Surrogate-model predictions

ML-estimated HSE06 predicts that As at a Ge site next to Mn replacing a Ge atom in rutile GeO2 [P42/mnm] (remark: shallow levels aren't counted) has a +1/0 thermodynamic level (from VBM) of 1.99 eV.
estimated HSE06 gives interstitial carbon next to a sodium atom at an interstitial site in 4H-SiC [P63mc] (remark: shallow levels aren't counted) a thermodynamic +1/0 level above the valence band of 1.76 eV.
estimated HSE06 gives the Li_i-O_i complex in α-quartz SiO2 (remark: shallow levels aren't counted) a (0/-1) level measured from the valence band maximum of 3.18 eV.
ML-predicted HSE06 predicts that substitutional Ta on the Al site adjacent to one Hf atom in place of a host Al atom in wurtzite AlN (remark: shallow levels aren't counted) has a thermodynamic charge transition level (0/-1) from the valence band of 4.98 eV.
surrogate HSE06 predicts that Re on Zr's site next to interstitial Zr in monoclinic ZrO2 (remark: shallow levels aren't counted) has a ε(0/-1) referenced to the valence band edge of 4.39 eV.
ML-HSE06 gives a vacant oxygen site next to interstitial copper in alpha-Al2O3 [R-3c] (remark: shallow levels aren't counted) a thermodynamic charge transition level (0/-1) from the valence band of 6.95 eV.
ML-estimated HSE06 predicts that a complex of one Ga atom in place of a host Mo atom and N on the S sublattice at nearest-neighbour separation in bulk 2H-MoS2 (remark: shallow levels aren't counted) has a ε(-1/-2) − E_V of 0.66 eV.
estimated HSE06 gives the F_Te-P_Te pair in zinc-blende CdTe (remark: shallow levels aren't counted) an energy of the +2/0 transition above the valence band top of 0.01 eV.
estimated HSE06 predicts that a complex of the N_P substitutional defect and substitutional Ba on the In site at nearest-neighbour separation in zinc-blende InP (remark: shallow levels aren't counted) has a +1/0 level relative to the VBM of 0.17 eV.
surrogate HSE06 predicts that the V_As defect directly beside an interstitial Li atom in zinc-blende GaAs [F-43m] (remark: shallow levels aren't counted) has a (+2/0) level measured from the valence band maximum of 0.52 eV.
ML-estimated HSE06 gives substitutional strontium on the cerium sublattice paired with zirconium substituting for cerium in ceria (CeO2) [Fm-3m] (remark: shallow levels aren't counted) a -1/-2 thermodynamic level (from VBM) of 1.07 eV.
estimated HSE06 predicts that O occupying one Zr site adjacent to an interstitial Zr atom in zircon, ZrSiO4 (remark: shallow levels aren't counted) has a E(+2/+1) − E_VBM of 3.02 eV.
surrogate HSE06 gives a Fe atom at an interstitial site beside Y on the Hf site in polar orthorhombic HfO2 (remark: shallow levels aren't counted) a position of the +1/0 level above the VBM of 2.83 eV.
ML-predicted HSE06 predicts that the Cr interstitial as a nearest neighbour of B occupying one Si site in β-Si3N4 (remark: shallow levels aren't counted) has a position of the -1/-2 level above the VBM of 5.73 eV.
ML-predicted HSE06 gives As on Hf's site next to C on Zr's site in Hf0.5Zr0.5O2 in hafnia's polar orthorhombic form, with Hf and Zr in alternate (001) planes (remark: shallow levels aren't counted) a ε(-3/-5) above the valence band maximum of 4.99 eV.
surrogate HSE06 predicts that a complex of Hf replacing a Ga atom and a Sn_Ga substitution in zinc-blende GaP [F-43m] (remark: shallow levels aren't counted) has a transition level above valence band (+1/0) of 2.21 eV.
ML-predicted HSE06 gives the C_Ga-Ti_Ga complex in wurtzite GaN (remark: shallow levels aren't counted) a E(+2/+1) − E_VBM of 2.43 eV.
surrogate HSE06 predicts that an interstitial Cu atom as a nearest neighbour of substitutional Sc on the Mg site in MgO [Fm-3m] (remark: shallow levels aren't counted) has a +2/0 level, VBM-referenced of 5.13 eV.
ML-predicted HSE06 gives substitutional S on the Si site directly beside an interstitial F atom in zinc-blende SiGe [F-43m] (an ordered alloy) (remark: shallow levels aren't counted) a ε(0/-1) − E_V of 0.89 eV.
ML-estimated HSE06 predicts that a nearest-neighbor pair of an extra, interstitial iron atom and a fluorine atom occupying an oxygen site in litharge-type SnO (remark: shallow levels aren't counted) has a transition level for +3/+2 relative to the VBM of 0.25 eV.
ML-HSE06 predicts that a complex of boron substituting for indium and germanium on the gallium site in InGaZnO4 [P2/m] (an ordered alloy) (remark: shallow levels aren't counted) has a thermodynamic charge transition level (+2/+1) from the valence band of 0.04 eV.
ML-predicted HSE06 predicts that a single C interstitial in the first coordination shell of interstitial Ni in cubic Y2O3 [Ia-3] (remark: shallow levels aren't counted) has a transition level above valence band (+2/+1) of 2.49 eV.
surrogate HSE06 gives a nearest-neighbor pair of a F atom at an interstitial site and N replacing a Ge atom in diamond-cubic Ge (remark: shallow levels aren't counted) a (0/-2) level measured from the valence band maximum of 0.75 eV.
ML-estimated HSE06 predicts that a K_i interstitial beside a lithium atom occupying a boron site in zinc-blende BAs (remark: shallow levels aren't counted) has a +1/0 thermodynamic level (from VBM) of 0.09 eV.